formula; space group; case; theory; E_vac − E_VBM [eV]
(001) monoclinic P2O3 surface; #14; from the bulk band edges; ML-r2SCAN+rVV10; 6.32
Li2VO(As2O7); P21/c; (100) surface, from the bulk band edges; ML-r2SCAN+U; 7.26
(0001) hexagonal PuH3 surface; #194; from the bulk band edges; ML-HSE06 hybrid DFT; 5.00
(102) monoclinic SnGeO4 surface; #4; from the bulk band edges; ML-r2SCAN meta-GGA; 8.22
(010) monoclinic Li6Y3S5O12F5 surface; #11; from the bulk band edges; ML-HSE06 hybrid DFT; 6.17
(100) monoclinic Pa2N3H surface; #12; from the bulk band edges; ML-HSE06 hybrid DFT; 5.18
CdTiN2; Pna21; (100) surface, from the bulk band edges; ML-r2SCAN meta-GGA; 4.69
TlGaAl2S5; Pna21; (320) surface, from the bulk band edges; ML-r2SCAN meta-GGA; 6.72